Estimates, from a fitted model

Room-temperature ML-estimated polycrystalline bulk modulus of Be4Sn2O7(OH)2 [Cmc2_1]: 82 GPa
We note that LaBi12Os4 has an ML-estimated bulk modulus of 90 GPa.
Thanks — so Mg0.215Fe0.3048Pb0.4572O has an ML-estimated bulk modulus B of 54 GPa, right?
Panel (b): Sr2FeReO6, room-temperature ML-estimated bulk modulus 220 gigapascals.
This thesis concerns HoO, which has an ML-estimated bulk modulus of 136 GPa.
TbGa2O4; ML-estimated bulk modulus B; 161 GPa
This thesis concerns Fe0.9024B0.0376O, which has an ML-estimated bulk modulus of 112 GPa.
LaSiTe3 shows an ML-estimated polycrystalline bulk modulus of around 36.7 GPa.
yeah Mn3Fe2O8 (C2/m) has an ML-estimated bulk modulus of 160 GPa
Working with Mn2Ga2FeSe3O12? Remember its ML-estimated bulk modulus B is 64 GPa.
The standard ML-estimated bulk modulus of FeO0.552Te0.368 is 73 GPa.
Sample: Al0.03Ga0.97N. Known ML-estimated bulk modulus: 165 GPa.